## Ni4O3(O2) (R-3m)
ML-r2SCAN+U and PBEsol+U results
static k value: 13.1

## ZnSe/GaAs0.625P0.375 (substrate: InSb(001))
ML-HSE06 with spin–orbit coupling results
remark: this method failed a lab check
conduction band offset (GaAs0.625P0.375 relative to ZnSe): -0.32 eV